Machine-learning estimates, not calculations

compound; space group; system; functional; binding energy (positive if they attract) (Fermi level at the valence band's top) [eV]
2H-Se₂W; P6₃/mmc, #194; nearest-neighbor F_Se–Ga_W pair; surrogate HSE06; 1.03